Predictions of a model fitted to DFT for real and hypothetical materials (not calculations).

SiC(11−20) (4H type) with a Ti(0001) overlayer by ML-r2SCAN+rVV10 with HSE06 band edges => electron barrier 1.3 eV
Si<sub>3</sub>N<sub>4</sub>(10−10) (β-silicon nitride type) with an In(101) overlayer by ML-r2SCAN+rVV10 with HSE06 band edges => electron barrier 3.4 eV
rhombohedral oxyfluoride-structured YOF(0001) with an Ag(001) overlayer by ML-r2SCAN+rVV10 with HSE06 band edges => electron barrier 2.9 eV
γ-LiAlO2-structured LiAlO<sub>2</sub>(100) with a Bi(0001) overlayer by ML-r2SCAN+rVV10 with HSE06 band edges => electron barrier 2.8 eV
X2 oxyorthosilicate-structured Y<sub>2</sub>SiO<sub>5</sub>(001) with an In(101) overlayer by ML-r2SCAN+rVV10 with HSE06 band edges => electron barrier 2.8 eV
X2 oxyorthosilicate-structured Y<sub>2</sub>SiO<sub>5</sub>(001) with a Ti(0001) overlayer by ML-r2SCAN+rVV10 with HSE06 band edges => electron barrier 2.1 eV
SiO<sub>2</sub>(111) (α-cristobalite type) with a TiAl(101) overlayer by ML-r2SCAN+rVV10 with HSE06 band edges => electron barrier 3.9 eV
rhombohedral trifluoride-structured AlF<sub>3</sub>(10−10) with an AgMg(110) overlayer by ML-r2SCAN+rVV10 with HSE06 band edges => electron barrier 2.3 eV
NiAl(110) on Sb2O3(100) (valentinite structure) by ML-r2SCAN+rVV10 with HSE06 band edges => electron barrier 1.1 eV
fluorite-structured CaF<sub>2</sub>(110) with a CoAl(110) overlayer by ML-r2SCAN+rVV10 with HSE06 band edges => electron barrier 3.8 eV
HfO<sub>2</sub>(100) (polar orthorhombic hafnia type) with a Pt<sub>3</sub>Sn(111) overlayer by ML-r2SCAN+rVV10 with HSE06 band edges => electron barrier 2.3 eV
zircon-structured ZrSiO<sub>4</sub>(101) with a Na(110) overlayer by ML-r2SCAN+rVV10 with HSE06 band edges => electron barrier 1.6 eV
β-YF3-structured YF<sub>3</sub>(111) with an Os(0001) overlayer by ML-r2SCAN+rVV10 with HSE06 band edges => electron barrier 4.4 eV
Ba(110) on GaPO4(01−12) (berlinite structure) by ML-r2SCAN+rVV10 with HSE06 band edges => electron barrier 1.6 eV
orthorhombic perovskite-structured SrHfO<sub>3</sub>(001) with a Hf(0001) overlayer by ML-r2SCAN+rVV10 with HSE06 band edges => electron barrier 1.1 eV
BaO-terminated cubic perovskite-structured BaZrO<sub>3</sub>(001) with a CuZn(110) overlayer by ML-r2SCAN+rVV10 with HSE06 band edges => electron barrier 1.9 eV